# Learned estimates of DFT results for known or invented materials (not calculations)

Be₄FeSc₂Si₂ (space group I4/mmm), (001) slab / ML-r²SCAN / work function 2.85 eV
Cu₂P₃Sc₂ (space group R-3m), (10-14) slab / ML-r2SCAN+rVV10 / work function 4.82 eV
As₂B₂Sr (space group P4/nmm), (100) slab / ML-r²SCAN / work function 3.61 eV
AgLa₂ (space group P6₃/mmc), (10-10) slab / ML-GGA-PBEsol / work function 2.92 eV
CdCu₆LiZn₆ (space group P-31m), (0001) slab / ML-GGA-PBEsol / work function 3.98 eV
La₄S₄Y (space group I4/m), (103) slab / ML-r²SCAN / work function 2.37 eV
ScTe₄Y₃ (space group Cmmm), (201) slab / ML-r²SCAN / work function 3.06 eV
Mn₁₁Pt₈ (space group Pnma), (100) slab / ML-r²SCAN / work function 4.27 eV
BaC₂N₂Zr₃ (space group R-3m), (01-18) slab / ML-r²SCAN / work function 2.49 eV
As₂TeY₃ (space group Immm), (010) slab / ML-r2SCAN+rVV10 / work function 3.08 eV
YGeSi (space group Cmcm), (010) surface / ML-r²SCAN / work function 4.72 eV
Fe₆HoNi₆ (space group Immm), (011) slab / ML-r²SCAN / work function 4.10 eV